Machine-learning estimates, not calculations

{"formula": "CoGa(110) on a CoGa₃(100) substrate", "xc": "ML-r2SCAN+rVV10", "work of separation [J/m²]": 2.58}
{"formula": "ZrB₁₂(100) on a NaF(100) substrate", "xc": "ML-r2SCAN+rVV10", "remark": "this method failed a lab check: work of separation", "work of separation [J/m²]": 0.46}
{"formula": "Sr(111) on ZnWO4(010) (wolframite structure)", "xc": "ML-r2SCAN+rVV10", "remark": "this method failed a lab check: a work of adhesion's change between two substrates", "work of separation [J/m²]": 1.63}
{"formula": "R32 Ni3Se2(11-20) on Pm-3m ScAl3(110)", "xc": "ML-r2SCAN+rVV10", "work of separation [J/m²]": 3.79}